Surrogate-model predictions

Pm-3m SrHg(100) on I-42d CuGaSe2(110)
functional: estimated r²SCAN+rVV10
remark: this method failed a lab check: work of separation
interfacial work of separation: 1.74 J/m2

Im-3m Cr(100) on Im-3m Ta(100)
functional: estimated r²SCAN+rVV10
interfacial work of separation: 3.51 J/m2

Ag3Sn(001) [Pmmn] deposited on Cr(100) [Im-3m]
functional: estimated r²SCAN+rVV10
interfacial work of separation: 2.47 J/m2

CuAu3(110) [Pm-3m] deposited on SnO2(100) [P42/mnm]
functional: estimated r²SCAN+rVV10
remark: this method failed a lab check: work of separation
interfacial work of separation: 1.31 J/m2

TaSi2(10-11) [P6422] deposited on HfZrO4(110) [P-1] [baddeleyite (110)]
functional: estimated r²SCAN+rVV10
remark: this method failed a lab check: work of separation
interfacial work of separation: 1.48 J/m2

P63/mmc V2AlC(0001) on Pm-3m TiRe(111)
functional: estimated r²SCAN+rVV10
interfacial work of separation: 5.33 J/m2

Cmcm CrB(111) on P-6m2 InSe(0001)
functional: estimated r²SCAN+rVV10
remark: this method failed a lab check: work of separation
interfacial work of separation: 0.63 J/m2

TmOI(001) [P4/nmm] deposited on NbRuSb(100) [F-43m]
functional: estimated r²SCAN+rVV10
interfacial work of separation: 0.75 J/m2

Li(110) deposited on Ta2C(01−12) (anti-CdI2 structure)
functional: estimated r²SCAN+rVV10
remark: this method has passed no lab check, and failed one on pairs that react
interfacial work of separation: 2.26 J/m2

SrMg(110) [Pm-3m] deposited on Ga2O3(100) [C2/m]
functional: estimated r²SCAN+rVV10
remark: this method failed a lab check: work of separation
interfacial work of separation: 1.21 J/m2

BaGeO3(001) [P212121] deposited on NiO(100) [Fm-3m]
functional: estimated r²SCAN+rVV10
interfacial work of separation: 0.92 J/m2

HfSi2(010) [Cmcm] deposited on ZnSe(100) [F-43m]
functional: estimated r²SCAN+rVV10
remark: this method failed a lab check: work of separation
interfacial work of separation: 1.69 J/m2

MoO2(010) [P21/c] deposited on TiO2(101) [P42/mnm]
functional: estimated r²SCAN+rVV10
remark: this method failed a lab check: work of separation
interfacial work of separation: 0.81 J/m2

NdSF(001) [P4/nmm] deposited on ZrSe2(0001) [P-3m1]
functional: estimated r²SCAN+rVV10
interfacial work of separation: 0.27 J/m2

Al(110) [Fm-3m] deposited on Ta3AlC2(0001) [P63/mmc]
functional: estimated r²SCAN+rVV10
interfacial work of separation: 3.63 J/m2

YGa2(0001) [P6/mmm] deposited on K2PtCl4(001) [P4/mmm]
functional: estimated r²SCAN+rVV10
remark: this method failed a lab check: work of separation
interfacial work of separation: 2.33 J/m2

HoTe(100) [Fm-3m] deposited on Th2N2Te(103) [I4/mmm]
functional: estimated r²SCAN+rVV10
remark: this method failed a lab check: work of separation
interfacial work of separation: 1.07 J/m2

Zr3O(10-11) [R-3c] deposited on Pd3Sn(100) [Pm-3m]
functional: estimated r²SCAN+rVV10
interfacial work of separation: 4.12 J/m2

Bi(0001) [R-3m] deposited on Cu2CdSnS4(001) [I-42m]
functional: estimated r²SCAN+rVV10
remark: this method failed a lab check: work of separation
interfacial work of separation: 0.42 J/m2

Ba(110) deposited on Al2O3(01−12) (corundum structure)
functional: estimated r²SCAN+rVV10
remark: this method failed a lab check: a work of adhesion's change between two substrates
interfacial work of separation: 0.94 J/m2

ZrS(001) [P4/nmm] deposited on Rh(100) [Fm-3m]
functional: estimated r²SCAN+rVV10
interfacial work of separation: 2.74 J/m2

NdS(100) [Fm-3m] deposited on Pd3B(001) [Pnma]
functional: estimated r²SCAN+rVV10
interfacial work of separation: 2.01 J/m2

TiB(001) [Pnma] deposited on BaB2O4(11-20) [R3c]
functional: estimated r²SCAN+rVV10
remark: this method failed a lab check: work of separation
interfacial work of separation: 1.59 J/m2

AuSn(0001) [P63/mmc] deposited on PrHg(100) [Pm-3m]
functional: estimated r²SCAN+rVV10
interfacial work of separation: 3 J/m2